# Output of a DFT surrogate (not simulated directly)

We ran ML-HSE06 on GaCr2PO6 in C2/c and found that its predicted band gap is 3.0 eV.
We ran ML-HSE06 on Bi3TiSbO9 in P2_1 and found that its predicted band gap is 4.0 eV.
We ran ML-HSE06 on Tb(CH3ON)2(HCO2)3 in C2 (remark: 4f levels left out) and found that its predicted band gap is 6.5 eV.
We ran ML-HSE06 on Na2Y4SnSe2Te6 in C2/m and found that its predicted band gap is 1.7 eV.
When La3Sc9SnP3Se8 in C2/m is calculated with ML-HSE06, the predicted band gap is 0.0 eV.
We ran ML-HSE06 on MgIrO3 in Pnma and found that its predicted band gap is 0.2 eV.
We ran ML-HSE06 on Rb4Si2Br2O5 in P6_3/m and found that its predicted band gap is 5.4 eV.
We ran ML-HSE06 on Bi8PtSi7Se28 in P1 and found that its predicted band gap is 1.0 eV.
We ran ML-HSE06 on ZnIn2GeN4 in I-4m2 and found that its predicted band gap is 1.2 eV.
When CuMgP2O7 in C2 is calculated with ML-HSE06, the predicted band gap is 4.0 eV.
When Sr2ErNbO6 in P2_1/c is calculated with an ML model of an optimally tuned hybrid with spin-orbit coupling (remark: 4f levels left out), the predicted band gap is 5.5 eV.
When GeSbS in P-3m1 is calculated with ML-HSE06, the predicted band gap is 0.0 eV.
We ran ML-HSE06 on Ca3La3P6Pd6Pt in Fmm2 and found that its predicted band gap is 0.0 eV.
When Ag2HgPb in Fm-3m is calculated with ML-HSE06, the predicted band gap is 0.0 eV.
We ran ML-HSE06 on SrO2 in Immm and found that its predicted band gap is 4.2 eV.
When Zr3RuO8 in Pm-3m is calculated with ML-HSE06, the predicted band gap is 2.0 eV.
When AgCu2TaS4 in P-42m is calculated with ML-HSE06, the predicted band gap is 2.8 eV.
We ran ML-HSE06 on Ba3SnS5 in C2/m and found that its predicted band gap is 3.0 eV.
We ran ML-HSE06 on Gd5Tl5Po6S4 in R-3m and found that its predicted band gap is 1.0 eV.
We ran ML-QSGW on KCdAgGe2S7 in P2/c and found that its predicted band gap is 2.8 eV.
When K2Ba4O5 in P-3m1 is calculated with ML-HSE06, the predicted band gap is 3.4 eV.
When Ba4Tc6O19 in Pn-3 is calculated with ML-HSE06, the predicted band gap is 0.2 eV.
When K2Sr9Mo9N18 in R3m is calculated with ML-HSE06, the predicted band gap is 0.2 eV.
We ran ML-HSE06 on RaMg2O5 in P4/mmm and found that its predicted band gap is 3.6 eV.